# Values estimated by a neural network

When a-Al2O3-Y2O3-PbO-P2O5 (molar ratio 58.9:24.3:13.1:3.7) is calculated with ML-r2SCAN+rVV10 (remark: a learned potential made the glass), the gravimetric density is 4.18 g/cm3. When the Ca-Nb-Zn-Al compound CaNb2ZnAl (I4mm, #107) is calculated with ML-r²SCAN, the E_f is -0.12 eV per atom. We ran ML-r2SCAN+rVV10 with HSE06 band edges on R-3m RbSmS2(10-14) on an Imma SiB3(010) substrate (remark: 4f levels left out) and found that its VBM of RbSmS2 relative to SiB3 is -0.90 eV. When an In substitutional on Cd (In_Cd) in ordered Cd0.25Zn0.75Se (P-4m2, #115) is calculated with ML-HSE06 (remark: further charges may be stable), the E(1+/0) - E_VBM is 2.10 eV. We ran ML-r²SCAN on Ta2N (ditantalum nitride) (P-3m1, #164) and found that its ρ(300 K) is 16.2 micro-ohm cm. We ran ML-HSE06 with spin–orbit coupling on the InxGa1−xSb (x = 0.125)/InxAl1−xSb (x = 0.25) heterojunction (substrate: InAs(110)) (remark: this method failed a lab check) and found that its VBM of In0.125Ga0.875Sb relative to In0.25Al0.75Sb is 0.27 eV. We ran ML-r²SCAN on a-HfO2-SnO2-Lu2O3 (molar ratio 82.1:12.6:5.3) (remark: a learned potential made the glass) and found that its zero-frequency dielectric constant is 18.0. We ran ML-r²SCAN on amorphous La49Y27Si24 oxide (remark: a learned potential made the glass) and found that its predicted Eg (with band tails) is 4.24 eV. When Mg2Co(AsO4)2·2H2O (P2_1/c, #14) is calculated with ML-HSE06, the predicted band-gap energy is 4.54 eV. When BiLuO3/Ba0.5Sr0.5Zr0.75Sn0.25O3 on La0.5Bi0.5In0.5Y0.5O3(001) is calculated with an ML model of a dielectric-dependent hybrid with spin–orbit coupling (remark: this method failed a lab check), the VBM of BiLuO3 relative to Ba0.5Sr0.5Zr0.75Sn0.25O3 is 1.33 eV. We ran ML-HSE06 with spin-orbit coupling where it matters, averaged at 300 K on Mo2AsTe10 (P21212) and found that its average hole effective mass (HSE06) is 1.65 m0. When the (103) facet of Tb-Mg compound Tb2Mg (I4/mmm, #139) is calculated with ML-r²SCAN, the work function φ is 3.48 eV.